Predictions of a model fitted to DFT for known or invented materials:

Compound  Symmetry  Method  Electronic dielectric constant
C5H8N4OS  No. 14  ML-r²SCAN  2.9